Estimates for ideal, clean interfaces

compound, functional, remark, work of separation W_sep [J/m²]
tetragonal Cu2CdSiTe4(001)/trigonal SrMg2As2(10-11), estimated r²SCAN+rVV10, -, 0.62
delafossite PtCoO2(0001)/cubic Na2S(111), estimated r²SCAN+rVV10, this method failed a lab check: work of separation, 1.24
R-3c TeO3(01-12) on P42/nmc HfO2(001), estimated r²SCAN+rVV10, -, 2.24
delafossite PtCoO2(01-12)/orthorhombic RuB2(001), estimated r²SCAN+rVV10, -, 2.41
β-Ta2N(0001)/orthorhombic Ge2ON2(010), estimated r²SCAN+rVV10, this method failed a lab check: work of separation, 4.89
rhombohedral RbHoO2(0001)/cuprite Cu2O(111), estimated r²SCAN+rVV10, -, 0.56
Ir(001) in contact with Mo-terminated Mo3Si(110), estimated r²SCAN+rVV10, "this method has passed no lab check, and failed one on pairs that react", 5.93
fcc Ag(111)/bcc Na(100), estimated r²SCAN+rVV10, -, 1.03
Pbcn Rh2S3(010) on Fm-3m PbS(110), estimated r²SCAN+rVV10, -, 0.81
CsCl-type YbIn(111)/cubic K2O(110), estimated r²SCAN+rVV10, this method failed a lab check: work of separation, 1.28
Cmcm NiB(010) on Pm-3m HoRh(100), estimated r²SCAN+rVV10, -, 3.81
bcc W(100)/cubic Ta3Al2C(100), estimated r²SCAN+rVV10, -, 6.27
P63/mmc AuSn(0001) on Pnma Ca3SiO(110), estimated r²SCAN+rVV10, this method failed a lab check: work of separation, 1.94
tetragonal Nb3Si(100)/orthorhombic Co2Si(001), estimated r²SCAN+rVV10, -, 4.2
hcp Os(10-11)/tetragonal MoO2(001), estimated r²SCAN+rVV10, -, 3.17
Fd-3m NdMg2(110) on Fd-3m LaMg2(100), estimated r²SCAN+rVV10, -, 1.76
F-43m InSb(111)A on P21 Te2O5(100), estimated r²SCAN+rVV10, -, 1.64
rhombohedral PdCoO2(01-12)/cubic LuMg(110), estimated r²SCAN+rVV10, -, 3.8
monoclinic Gd3BiO3(100)/cubic Li2Te(111), estimated r²SCAN+rVV10, -, 0.47
C2/m CoGe(110) on R-3m LiPb(10-11), estimated r²SCAN+rVV10, -, 1.73
chalcopyrite AgGaTe2(103)/cubic Cs2GeF6(111), estimated r²SCAN+rVV10, -, 0.14
tetragonal WB(001)/fcc Pt(110), estimated r²SCAN+rVV10, -, 4.74
orthorhombic YF3(010)/monoclinic BiVO4(11-1), estimated r²SCAN+rVV10, -, 0.32
Cu3Au(111) on CoSi2(110) (fluorite structure), estimated r²SCAN+rVV10, "this method has passed no lab check, and failed one on pairs that react", 2.94
chalcopyrite CaGeN2(100)/tetragonal BaO2(110), estimated r²SCAN+rVV10, -, 1.19
cubic LaPt2(110)/tetragonal ZnGeP2(110), estimated r²SCAN+rVV10, this method failed a lab check: work of separation, 2.28
orthorhombic PtGe2(110)/tetragonal TaAs(101), estimated r²SCAN+rVV10, -, 2.21
cubic TiRu(111)/tetragonal TeO2(110), estimated r²SCAN+rVV10, this method failed a lab check: work of separation, 4.39
hexagonal Zr5Si3(10-10)/perovskite NdScO3(100), estimated r²SCAN+rVV10, this method failed a lab check: work of separation, 2.42
trigonal Ta2C(0001)/monoclinic Ta2O5(100), estimated r²SCAN+rVV10, this method failed a lab check: work of separation, 2.75
MAX-phase Ti2AlN(10-10)/trigonal Ni2In3(01-11), estimated r²SCAN+rVV10, -, 1.63
α-Ti3SiC2(0001)/trigonal SrZn2P2(10-11), estimated r²SCAN+rVV10, this method failed a lab check: work of separation, 2.2